| compound | space group | theory | formation energy per atom [eV/atom] |
|---|---|---|---|
| tetragonal KRhPtBi2 | P42/mnm | ML-r2SCAN | -0.27 |
| orthorhombic Rh6ZnGa5 | Cmmm | ML-r2SCAN | -0.74 |